Formula & Functional & Remark & Conduction band offset E$_{c}$(second layer) − E$_{c}$(first layer) [eV] \\
\hline
Ba$_{0.5}$Ca$_{0.5}$Hf$_{0.25}$Sn$_{0.75}$O$_{3}$/NaTaO$_{3}$ interface, pseudomorphic on SrTiO$_{3}$(001) & an ML model of a dielectric-dependent hybrid + SOC & this method failed a lab check & -0.8 \\
KNbO$_{3}$/PbSnO$_{3}$ interface, pseudomorphic on NdScO$_{3}$(001) & an ML model of a dielectric-dependent hybrid + SOC & this method failed a lab check & 0.6 \\
β-Al$_{1.25}$In$_{0.5}$Ga$_{0.25}$O$_{3}$/β-Al$_{0.5}$Ga$_{1.5}$O$_{3}$ interface, pseudomorphic on β-AlScO$_{3}$(001) & an ML model of a dielectric-dependent hybrid + SOC & this method failed a lab check & 0.1 \\
β-Al$_{0.5}$In$_{0.25}$Ga$_{1.25}$O$_{3}$/β-AlGaO$_{3}$ interface, pseudomorphic on β-Al$_{0.5}$Ga$_{1.5}$O$_{3}$($\bar{2}$01) & an ML model of a dielectric-dependent hybrid + SOC & this method failed a lab check & 0.6 \\
Sr$_{0.5}$Pb$_{0.5}$HfO$_{3}$/SrZrO$_{3}$ interface, pseudomorphic on LaScO$_{3}$(001) & an ML model of a dielectric-dependent hybrid + SOC & this method failed a lab check & 0.5 \\
β-In$_{0.25}$Ga$_{1.75}$O$_{3}$/β-Al$_{1.25}$Ga$_{0.75}$O$_{3}$ interface, pseudomorphic on β-Al$_{0.25}$In$_{0.25}$Ga$_{1.5}$O$_{3}$(010) & an ML model of a dielectric-dependent hybrid + SOC & this method failed a lab check & 1.4 \\
β-AlGaO$_{3}$/β-Ga$_{2}$O$_{3}$ interface, pseudomorphic on β-Al$_{1.25}$Ga$_{0.75}$O$_{3}$(010) & an ML model of a dielectric-dependent hybrid + SOC & this method failed a lab check & -1.2 \\
BaZr$_{0.25}$Ge$_{0.75}$O$_{3}$/K$_{0.5}$Na$_{0.5}$Ta$_{0.25}$Nb$_{0.75}$O$_{3}$ interface, pseudomorphic on SrTiO$_{3}$(001) & an ML model of a dielectric-dependent hybrid + SOC & this method failed a lab check & -0.9 \\
BiScO$_{3}$/Ca$_{0.5}$Pb$_{0.5}$Hf$_{0.5}$Ge$_{0.5}$O$_{3}$ interface, pseudomorphic on LaScO$_{3}$(001) & an ML model of a dielectric-dependent hybrid + SOC & this method failed a lab check & 1.1 \\
Ba0.5Pb0.5SnO3/LaLuO3 on PbSnO3(001) & an ML model of a dielectric-dependent hybrid + SOC & this method failed a lab check & 3.9 \\
β-Al0.5Ga1.5O3/β-Al0.75In0.25GaO3 on β-Al0.75In0.25GaO3(010) & an ML model of a dielectric-dependent hybrid + SOC & this method failed a lab check & 0.0 \\
KTa$_{0.25}$Sb$_{0.75}$O$_{3}$/NaNbO$_{3}$ interface, pseudomorphic on YLuO$_{3}$(001) & an ML model of a dielectric-dependent hybrid + SOC & this method failed a lab check & 0.8 \\